| Compound | Space group | Functional | Predicted smallest direct band-gap energy E$_{g}$,dir [eV] |
|---|---|---|---|
| CsSbTe$_{2}$ | R$\bar{3}$m | ML-HSE06 | 1.40 |